A fitted model's guesses for real and hypothetical materials (not simulated directly):

Crystal  Space group  Theory  Spectral reflectance R(λ) at 633 nm [%]
Pd6Ni5Se  Immm  ML-r2SCAN  65.8
Cr2GaFe6CoIr  Pmm2  ML-r2SCAN  59.5
NpTl2AgSe3S  Pnma  ML-r2SCAN  26.9
Pb4Pt2Au  R-3m  ML-r2SCAN  65.5
Zr6Co3Cu5Au3  P-31m  ML-r2SCAN  54.7
Mg2ScAu6  C2/m  ML-r2SCAN  63.2
La2Pd6As3  P-62m  ML-r2SCAN  52.3
CaNi5Hg4  R-3m  ML-r2SCAN  55.9
NiMnS  F-43m  ML-r2SCAN  46.2
CdIrPtGa2  P4/nmm  ML-r2SCAN  60.5
Y3Ga2Si2  C2/m  ML-r2SCAN  47.2
Al2Ni5Pd5Au  P21/m  ML-r2SCAN  64.1
Ca2NiPd3Ge4  P-4m2  ML-r2SCAN  68.7
Er2Zn3Ge4  Cmce  ML-r2SCAN  60.0
YNiCoSbBa  P4/nmm  ML-r2SCAN  45.1
Ag4TeSe5  I4/m  ML-r2SCAN  50.7
ErNb7Al7Ga  Fm-3m  ML-r2SCAN  55.0
Ca3MgTi12  P4/mmm  ML-r2SCAN  57.5
Y3Fe2Sn7  Cmmm  ML-r2SCAN  55.6
La3Ga10Ru4Au3  P21/m  ML-r2SCAN  51.9
TaTi3Zn3BMo  Imma  ML-r2SCAN  55.4
Ge5Ru  P4/mmm  ML-r2SCAN  57.7
Zr2RhGe  P21/m  ML-r2SCAN  52.8
NiTl2  I4/mcm  ML-r2SCAN  64.8
HfMnVFe  Immm  ML-r2SCAN  54.2
Sc2NiCuC  P4/mmm  ML-r2SCAN  45.0
Ba8PtAg2  C2/m  ML-r2SCAN  58.9
MgRh6GeAs3  P-6m2  ML-r2SCAN  50.3
GdSn2  Fd-3m  ML-r2SCAN  61.0
AuSb  Pmma  ML-r2SCAN  63.0
La2Au3ZnSn4  P-4m2  ML-r2SCAN  57.0
Nb12ZnSn3  Pmmm  ML-r2SCAN  58.6